According to ML-r2SCAN, Zr<sub>5</sub>Pd<sub>9</sub>P<sub>7</sub>(010) [Amm2] has an electron work function of 4.39 eV.
At the ML-r2SCAN+rVV10 level, Th<sub>2</sub>Mg<sub>3</sub>Bi<sub>3</sub>(30-32) [P6<sub>3</sub>/mcm] shows an electron work function of 3.58 eV.
At the ML-r2SCAN level, ErAlSn(10-10) [P-62m] shows an electron work function of 3.76 eV.
At the ML-r2SCAN level, the (001) surface of Sm2Mo2Zn3 [C2/m] shows an electron work function of 3.48 eV.
According to ML-r2SCAN, the (103) surface of Ga3Zr2O4 [C2/m] has an electron work function of 3.66 eV.
According to ML-r2SCAN, AcGe(113) [Cmcm] has an electron work function of 2.69 eV.
At the ML-r2SCAN+rVV10 level, the (11-1) surface of PdTeSe2 [P2/c] shows an electron work function of 5.05 eV.
According to ML-r2SCAN, FeRhPt<sub>2</sub>(001) [Cmmm] has an electron work function of 5.04 eV.
According to ML-r2SCAN, the (11-20) surface of TbCdSn [P63/mmc] has an electron work function of 4.22 eV.
At the ML-r2SCAN level, the (151) surface of Sc6TcPd5 [Cmmm] shows an electron work function of 3.69 eV.
At the ML-r2SCAN level, Y<sub>5</sub>Sn<sub>3</sub>Ge(0001) [P6<sub>3</sub>/mcm] shows an electron work function of 3.03 eV.
At the ML-r2SCAN+rVV10 level, D019 Ni<sub>3</sub>Sn(10-10) shows an electron work function of 4.60 eV.
According to ML-r2SCAN, NbNi<sub>6</sub>Al(11-20) [P6<sub>3</sub>/mmc] has an electron work function of 4.51 eV.
At the ML-vdW-DF3-opt2 level, the (001) surface of K2Ni2US4 [C2/m] shows an electron work function of 1.75 eV.
At the ML-r2SCAN level, Nb<sub>3</sub>Mo<sub>4</sub>(10-11) [R-3m] shows an electron work function of 3.75 eV.
According to ML-r2SCAN+rVV10, MgCdIn<sub>2</sub>(001) [P4/mmm] has an electron work function of 4.09 eV.
According to ML-r2SCAN, ErMo<sub>2</sub>Zn<sub>4</sub>(107) [I4/mmm] has an electron work function of 3.99 eV.
According to ML-r2SCAN, Fe<sub>3</sub>Ga<sub>2</sub>Ge(10-12) [P6<sub>3</sub>/mmc] has an electron work function of 4.30 eV.
According to ML-r2SCAN, MgCoSn(100) [F-43m] has an electron work function of 3.85 eV.
According to ML-r2SCAN, the (21-32) surface of BaIr2Mg9 [P6/mmm] has an electron work function of 3.20 eV.
According to ML-r2SCAN+rVV10, the (112) surface of Cr3PtC [Cmcm] has an electron work function of 4.52 eV.
At the ML-r2SCAN level, Sr<sub>3</sub>Gd<sub>2</sub>(0001) [R-3] shows an electron work function of 2.74 eV.
According to ML-r2SCAN, La<sub>9</sub>C<sub>56</sub>(10-1) [C2/m] has an electron work function of 3.03 eV.
At the ML-r2SCAN level, the (11-1) surface of FeLi6In3 [C2/c] shows an electron work function of 3.09 eV.